compound, method, remark, electron barrier [eV]
HfH2 in contact with diamond(111), ML-r2SCAN with HSE06 band edges, this method failed a lab check, 4.37
ZrOs on GaAs(001), ML-r2SCAN with HSE06 band edges, this method failed a lab check, 0.45
NiAs2 in contact with β-Ga2O3(001), ML-r2SCAN with HSE06 band edges, this method failed a lab check, 1.11
RhSn in contact with 4H-SiC(000-1), ML-r2SCAN with HSE06 band edges, this method failed a lab check, 1.32
Ti3SiC2 in contact with ZnO(10-10), ML-r2SCAN with HSE06 band edges, this method failed a lab check, -0.24
V3Ge on β-Ga2O3(001), ML-r2SCAN with HSE06 band edges, this method failed a lab check, 0.10
RhAs in contact with InGaAs2(001), ML-r2SCAN with HSE06 band edges, this method failed a lab check, 0.06
"ErPt3 on Si(111), with segregated Au", ML-r2SCAN with HSE06 band edges, this method failed a lab check; 4f levels left out, 0.66
PtSn2 in contact with BP(001), ML-r2SCAN with HSE06 band edges, this method failed a lab check, 1.22
ScAl3 in contact with SiGe(110), ML-r2SCAN with HSE06 band edges, this method failed a lab check, 0.56
Ni3Sn4 in contact with Cd2SeTe(001), ML-r2SCAN with HSE06 band edges, this method failed a lab check, 0.09
Zr3Si2 in contact with InP(001), ML-r2SCAN with HSE06 band edges, this method failed a lab check, 0.37
LaGa2 in contact with GaAs(001), ML-r2SCAN with HSE06 band edges, this method failed a lab check, 0.35
Ni3Ge in contact with 4H-SiC(0001), ML-r2SCAN with HSE06 band edges, this method failed a lab check, 1.43
VRh on GaP(001), ML-r2SCAN with HSE06 band edges, this method failed a lab check, 1.14
Sc3In in contact with Ga2AsP(001), ML-r2SCAN with HSE06 band edges, this method failed a lab check, 0.71
Mg5Ga2 in contact with InGaP2(001), ML-r2SCAN with HSE06 band edges, this method failed a lab check, 0.69
TaSi2 in contact with CdTe(110), ML-r2SCAN with HSE06 band edges, this method failed a lab check, 0.17
YZn on N-terminated diamond(001), ML-r2SCAN with HSE06 band edges, this method failed a lab check, 3.65
YGa in contact with CdZnTe2(110), ML-r2SCAN with HSE06 band edges, this method failed a lab check, 0.23
ScP in contact with ZnO(0001), ML-r2SCAN with HSE06 band edges, this method failed a lab check, -0.63
Nb5Si3 in contact with 3C-SiC(110), ML-r2SCAN with HSE06 band edges, this method failed a lab check, 0.50
Ti2AlC on β-Ga2O3(100), ML-r2SCAN with HSE06 band edges, this method failed a lab check, -0.01
TaPd2 on Si(111), ML-r2SCAN with HSE06 band edges, this method failed a lab check, 0.60
V3Sb in contact with AlP(001), ML-r2SCAN with HSE06 band edges, this method failed a lab check, 0.67
Ti on c-BN(001), ML-r2SCAN with HSE06 band edges, this method failed a lab check, 3.09
Ti3Cu4 in contact with AlN(000-1), ML-r2SCAN with HSE06 band edges, this method failed a lab check, 1.67
PdCu3 in contact with AlGaAs2(001), ML-r2SCAN with HSE06 band edges, this method failed a lab check, 0.95
ZrRuSi in contact with Si(111), ML-r2SCAN with HSE06 band edges, this method failed a lab check, 0.33
Cu2Sb in contact with ZnO(0001), ML-r2SCAN with HSE06 band edges, this method failed a lab check, -0.26
InBi in contact with 3C-SiC(001), ML-r2SCAN with HSE06 band edges, this method failed a lab check, 0.52
ErBi in contact with GaAs(110), ML-r2SCAN with HSE06 band edges, this method failed a lab check; 4f levels left out, 0.57